monoclinic BaPO₃ (space group C2/m, monoclinic) by ML-r2SCAN+U → second-order elastic constant C11 84 GPa
Ba4SnSb4 (space group P42/nmc) by ML-r2SCAN+rVV10 → estimated a_V (lowest direct gap) 1.39 eV